tetragonal MgCdZn2O4 in I-42m, at 300 K
functional: ML-r2SCAN+rVV10
isotopically pure lattice thermal conductivity: 15 W/(m K)

amorphous ZrZnOxNy (Zr:Zn = 87:13, O:N = 58:42)
functional: ML-r2SCAN with HSE06's shift
remark: a learned potential made the glass; this method failed a lab check
predicted Tauc gap: 3.1 eV

tetragonal BaSc2Se2F4 in I4/mmm, (001)-oriented surface
functional: ML-r2SCAN meta-GGA
ionization energy: 6.3 eV

amorphous Sb17Se29Te54
functional: ML-r2SCAN+D3
remark: a learned potential made the glass
formation energy: 0.0 eV/atom